Task: estimate the ML model of a learned potential result for a-Si₁₉As₁₁Te₆₁Se₉ (at.%).
Answer: specific mass 4.64 g/cm3

Q: What does an ML model of a learned potential give for a-SiO₂–Ta₂O₅–Y₂O₃–TiO₂ (85.4 mol% SiO₂, 4.9 mol% Ta₂O₅, 3.2 mol% Y₂O₃, 6.5 mol% TiO₂)?
A: The specific mass is 2.80 g/cm3.

Q: What does an ML model of a learned potential give for a-Si₀.₆₃Al₀.₃₇O₁.₄₈N₀.₂₂?
A: The specific mass is 2.54 g/cm3.

Task: estimate the ML model of a learned potential result for a-Al₂O₃–MgO–La₂O₃–SiO₂ (40.6 mol% Al₂O₃, 45.1 mol% MgO, 9.8 mol% La₂O₃, 4.5 mol% SiO₂).
Answer: specific mass 3.50 g/cm3

Q: What does an ML model of a learned potential give for amorphous Si69Ta21Al10 oxynitride with 21% N?
A: The specific mass is 3.62 g/cm3.

Q: What does an ML model of a learned potential give for amorphous Sr41Si31Ta28 oxynitride with 37% N?
A: The specific mass is 5.11 g/cm3.

Q: What does an ML model of a learned potential give for a-La₀.₅₇Ge₀.₄₃O₁.₀₆N₀.₄₃?
A: The specific mass is 5.46 g/cm3.

Q: What does an ML model of a learned potential give for a-Al₂O₃–Ta₂O₅–SiO₂ (71.6 mol% Al₂O₃, 11.9 mol% Ta₂O₅, 16.5 mol% SiO₂)?
A: The specific mass is 3.76 g/cm3.

Task: estimate the ML model of a learned potential result for a-Ga₆Si₂₆Te₄₃Se₂₅ (at.%).
Answer: specific mass 4.04 g/cm3

Task: estimate the ML model of a learned potential result for a-Ge₁₉Sb₃₁Te₂₅Se₂₅ (at.%).
Answer: specific mass 5.44 g/cm3

Q: What does an ML model of a learned potential give for amorphous Al53La26As21 oxide?
A: The specific mass is 4.17 g/cm3.

Task: estimate the ML model of a learned potential result for a-Ga₁₈Si₂₀Te₃₄Se₂₈ (at.%).
Answer: specific mass 4.23 g/cm3

Task: estimate the ML model of a learned potential result for a-Si₃As₅₀S₄₇ (at.%).
Answer: specific mass 3.19 g/cm3

Task: estimate the ML model of a learned potential result for a-Si₀.₄₄Al₀.₂₈Sr₀.₂₈O₀.₈₄N₀.₄₉.
Answer: specific mass 3.36 g/cm3

Task: estimate the ML model of a learned potential result for amorphous As36Ga27Te28S9.
Answer: specific mass 4.83 g/cm3

Q: What does an ML model of a learned potential give for amorphous Ta43Al41Y16 oxynitride with 39% N?
A: The specific mass is 6.03 g/cm3.